Estimates for ideal, clean interfaces

surrogate r2SCAN+rVV10 run on Pm3̄m lanthanum tristannide (110)/Fm3̄m Co₂FeAl(110) interface finished: interface separation energy = 2.36 J/m2
surrogate r2SCAN+rVV10 run on R3̄m LaCuO₂(011̄2)/Fd3̄m zinc gallate (100) interface finished: interface separation energy = 1.63 J/m2
surrogate r2SCAN+rVV10 run on P6/mmm NbAu₂(101̄0)/Fm3̄m calcium oxide (100) interface (remark: this method failed a lab check: work of separation) finished: interface separation energy = 1.37 J/m2
surrogate r2SCAN+rVV10 run on C2/m tantalum diarsenide (101̄)/P4/mbm Nb₃B₂(110) interface finished: interface separation energy = 3.93 J/m2
surrogate r2SCAN+rVV10 run on Fm3̄m Co₂MnSi(111)/I4̄2d zinc germanium arsenide (110) interface (remark: this method failed a lab check: work of separation) finished: interface separation energy = 2.68 J/m2
surrogate r2SCAN+rVV10 run on Pm3̄m ScPd₃(110)/R3̄m SmSI(0001) interface (remark: this method failed a lab check: work of separation) finished: interface separation energy = 0.83 J/m2
surrogate r2SCAN+rVV10 run on Im-3m W(110) on P4/mbm Hf3Si2(111) finished: interface separation energy = 4.74 J/m2
surrogate r2SCAN+rVV10 run on Pm-3n Mo3Si(110) on Pm-3m YZn(110) finished: interface separation energy = 3.65 J/m2
surrogate r2SCAN+rVV10 run on Pm3̄m TmAu(100)/Pnma dicalcium silicide (001) interface (remark: this method failed a lab check: work of separation) finished: interface separation energy = 1.88 J/m2
surrogate r2SCAN+rVV10 run on Fm3̄m actinium(111)/Fm3̄m calcium(111) interface finished: interface separation energy = 1.3 J/m2
surrogate r2SCAN+rVV10 run on Pmmn ruthenium diboride (001)/P3̄m1 magnesium iodide (011̄1) interface (remark: this method failed a lab check: work of separation) finished: interface separation energy = 1.1 J/m2
surrogate r2SCAN+rVV10 run on Pm3̄m LuMg(111)/I4₁/amd terbium vanadate (110) interface (remark: this method failed a lab check: work of separation) finished: interface separation energy = 2.31 J/m2